# A fitted model's guesses for materials that may not exist (not first-principles results)

[ML-r2SCAN with HSE06 band edges] O7ScVW (P2_1/c), Re_{W} (remark: further charges may be stable): (0/-1) CTL below the CBM = 0.72 eV
[ML-HSEsol] Ag2AsLiS4 (C2/c): V/N = 20.9 Å3/atom
[ML-r2SCAN] BaO5SnSr2 (Immm): elastic stiffness C44 = 45.9 GPa
[ML-r2SCAN] MnO6Sc2Ti (Pm-3m): mean-field ordering temperature = 59 K